# Output of a DFT surrogate for materials that may not exist (not first-principles results)

ML-r²SCAN run on CeIrB4 (Pbam, no. 55) finished: position of the reflectivity dip = 557 nm
ML-r2SCAN+rVV10 run on HoInSn3Te10 (R3m, no. 160) finished: position of the reflectivity dip = 524 nm
ML-r2SCAN+rVV10 run on Cs2ScTe3 (Cmcm, no. 63) finished: position of the reflectivity dip = 552 nm
ML-r²SCAN run on YbPd2Ge2 (I4/mmm) finished: position of the reflectivity dip = 439 nm
ML-r²SCAN run on Ba4Dy8Y2In3Sn3 (R3m, no. 160) finished: position of the reflectivity dip = 507 nm
ML-r2SCAN+rVV10 run on La2AlSb (Amm2, no. 38) finished: position of the reflectivity dip = 583 nm
ML-r²SCAN run on V3WMn2 (P4/mmm) finished: position of the reflectivity dip = 471 nm
ML-r²SCAN run on YHf3Sc3Cu3Ir3 (Pc) finished: position of the reflectivity dip = 437 nm
ML-r2SCAN+U run on BaCaEu2Mn2O8 (P21/m, no. 11) finished: position of the reflectivity dip = 594 nm
ML-r²SCAN run on NaRh6B4 (P6/mmm, no. 191) finished: position of the reflectivity dip = 494 nm
ML-r²SCAN run on Ti3Ru4Si (P4/mmm, no. 123) finished: position of the reflectivity dip = 517 nm
ML-r²SCAN run on MnCoPtAl (P4/nmm, no. 129) finished: position of the reflectivity dip = 561 nm
ML-r²SCAN run on Sr3In12Ni2Pd2Rh (P-3m1, no. 164) finished: position of the reflectivity dip = 516 nm
ML-r²SCAN run on Hf5NbPt2 (P-4m2, no. 115) finished: position of the reflectivity dip = 555 nm
ML-r²SCAN run on MnAu3 (Pm-3m, no. 221) finished: position of the reflectivity dip = 486 nm
ML-r²SCAN run on Zr7C8 (P-1, no. 2) finished: position of the reflectivity dip = 483 nm
ML-r²SCAN run on Sc4Nb3Zn (P4/mmm) finished: position of the reflectivity dip = 454 nm
ML-r²SCAN run on Mg2Zr4ZnAl (R-3m, no. 166) finished: position of the reflectivity dip = 522 nm
ML-r²SCAN run on BaRh3Pb2 (P6/mmm, no. 191) finished: position of the reflectivity dip = 454 nm
ML-r²SCAN run on Cr3SnB (Pm-3m) finished: position of the reflectivity dip = 492 nm
ML-r2SCAN+rVV10 run on ZrZnBi2 (C2/m, no. 12) finished: position of the reflectivity dip = 528 nm
ML-r²SCAN run on WRhP2 (P63/mmc, no. 194) finished: position of the reflectivity dip = 576 nm
ML-r²SCAN run on Rh4GaSi3 (P-3m1, no. 164) finished: position of the reflectivity dip = 641 nm
ML-r²SCAN run on Sc6Al2ON (Fm-3m, no. 225) finished: position of the reflectivity dip = 507 nm